Machine-learning estimates, not calculations

estimated r²SCAN+rVV10 predicts that R-3m Bi2Te3(0001) on R-3m Ba3As2O8(0001) has a work per unit area to separate the interface into two free surfaces of 0.24 J m⁻².
estimated r²SCAN+rVV10 gives Si(100) [Fd3̄m] covered by TiTc(100) [Pm3̄m] (remark: this method failed a lab check: work of separation) a work per unit area to separate the interface into two free surfaces of 5.2 J m⁻².
estimated r²SCAN+rVV10 gives Cmcm HfSi2(010) on Fm-3m KI(110) (remark: this method failed a lab check: work of separation) a work per unit area to separate the interface into two free surfaces of 0.29 J m⁻².
estimated r²SCAN+rVV10 gives P63/mmc Tc(0001) on R-3m B13C2(01-15) a work per unit area to separate the interface into two free surfaces of 4.47 J m⁻².
estimated r²SCAN+rVV10 predicts that YB₂(112̄0) [P6/mmm] covered by Nb₃S₄(112̄0) [P6₃/m] has a work per unit area to separate the interface into two free surfaces of 1.47 J m⁻².
estimated r²SCAN+rVV10 gives Ca₄Bi₂O(001) [I4/mmm] covered by Re(0001) [P6₃/mmc] (remark: this method failed a lab check: work of separation) a work per unit area to separate the interface into two free surfaces of 1.63 J m⁻².
estimated r²SCAN+rVV10 predicts that I4/mcm CoSn2(101) on P63/mmc Dy(0001) has a work per unit area to separate the interface into two free surfaces of 2.6 J m⁻².
estimated r²SCAN+rVV10 gives ErAuSn(110) [F4̄3m] covered by NbIr(110) [P4/mmm] (remark: this method failed a lab check: work of separation) a work per unit area to separate the interface into two free surfaces of 3.32 J m⁻².
estimated r²SCAN+rVV10 gives Co(0001) on B-ended Mo2B(001) (CuAl2 structure) (remark: this method has passed no lab check, and failed one on pairs that react) a reversible work per unit area to separate the interface into two free surfaces of 4.53 J m⁻².
estimated r²SCAN+rVV10 gives Ba₂NF(0001) [R3̄m] covered by LaPd₃(100) [Pm3̄m] (remark: this method failed a lab check: work of separation) a work per unit area to separate the interface into two free surfaces of 1.07 J m⁻².
estimated r²SCAN+rVV10 gives AgCl(100) [Fm3̄m] covered by ZnIn₂Se₄(001) [I4̄] a work per unit area to separate the interface into two free surfaces of 0.96 J m⁻².
estimated r²SCAN+rVV10 gives Pd₂Si(112̄1) [P6̄2m] covered by TiAl(101) [P4/mmm] a work per unit area to separate the interface into two free surfaces of 3.52 J m⁻².